crystal  space group  functional  estimated band gap [eV]
BaLaCuSe3  P-1  ML-HSE06  1.86
lead palladium fluoride (PbPdF₄)  I4/mcm  ML-HSE06  3.16